Calculated results with some random noise added

Formula & Symmetry & System & Functional & Remark & Result \\
\hline
wurtzite ZnO & - & Cl_O-F_O complex & approximate HSE06 & - & pair binding energy (Cl_O(+1) + F_O(+1) → Cl_O–F_O(+2)) -0.43 eV \\
4H-SiC & - & first-neighbour pair formed by C at a site normally held by Si and F at an interstitial site & approximate HSE06 & C_Si–F_i can rearrange into a lower defect & fixed-charge binding energy (q = -1) 0.37 eV \\
wurtzite GaN & - & P_N-N_i complex & approximate HSE06 & - & binding energy of the pair in charge state +1 0.72 eV \\
wurtzite AlN & P63mc & nearest-neighbor pair of a Sc atom occupying an Al site and a C atom occupying a N site & approximate HSE06 & - & pair binding energy (C_N(-1) + Sc_Al(0) → C_N–Sc_Al(-1)) 0.24 eV \\